# Learned estimates of DFT results for known or invented materials (not calculations)

We ran ML-r2SCAN+rVV10 shifted to the HSE06 gap on K4SrZnAg4Cl12 (C2/m) and found that its Abbe number is 36.2.

When SrAgFeF6 (P42nm) is calculated with ML-r2SCAN+U shifted to the HSE06 gap, the Abbe number is 25.8.

When CaFe2O4-type SrIn2O4 is calculated with ML-r2SCAN shifted to the HSE06 gap, the Abbe number is 29.6.

When C16H18CdN12O2Se2 (P-1) is calculated with ML-r2SCAN+rVV10 shifted to the HSE06 gap, the Abbe number is 24.6.